compound, space group, case, method, remark, result
LuH3N4OF24, C2/m, -, ML-r²SCAN+rVV10, -, incompressibility 13.4 GPa
1L-Bi2Se3/Sb(01-12) interface, -, -, ML-r²SCAN+rVV10, -, unrelaxed interfacial cleavage energy 0.34 J/m^2
ordered Sr0.25Ca0.75O, Cmmm, (021)-oriented surface, ML-r²SCAN, -, surface energy per unit area 0.78 J/m^2
NbCr2 deposited on In2AsP(001), -, -, ML-r²SCAN, -, areal energy density of the interface 0.28 J/m^2
LaGeBrN2, Pm, -, ML-HSE, -, predicted band gap Eg 3.19 eV
non-crystalline Zr0.47Hf0.33Al0.2O1.9, -, -, ML-r²SCAN+rVV10, a learned potential made the glass, E 145 GPa
Zn2GaGe3Pt3, P4/mmm, -, ML-PBEsol + spin-orbit coupling, -, resistivity ρ at 300 K 29.2 uOhm cm
YF3 (yttrium fluoride), R-3c, "V_{F}, in the growth limit that most favours this defect", ML-r²SCAN with HSE06 band edges, further charges may be stable, formation energy (EF = Eg/2) -1.30 eV
junction between β-Al0.75Ga1.25O3 and β-AlGaO3 grown on β-Al0.75In0.5Ga0.75O3(001), -, -, an ML model of a dielectric-dependent hybrid + spin-orbit coupling, this method failed a lab check, valence-band edge of β-Al0.75Ga1.25O3 above that of β-AlGaO3 0.07 eV
"a-SiO2/(Pb,Ti)Ox/a-HfO2 (Pb:Ti = 75:25 in the interlayer)", -, -, ML-r²SCAN, a learned potential made the glass; this method failed a lab check; the HfO2 is largely crystalline, shift in threshold voltage -0.736 V
Ba impurity in Rh at T = 600 K, -, -, ML-r²SCAN, -, Gibbs energy of GB segregation -2.16 eV
Rb4YNp3O12, I4/mmm, -, ML-r²SCAN+U, -, conduction-band effective mass 3.9 m_e